a RhSn contact on GaAs(001) was studied in ML-DFT-r2SCAN, where its interface energy equals 0.95 J/m².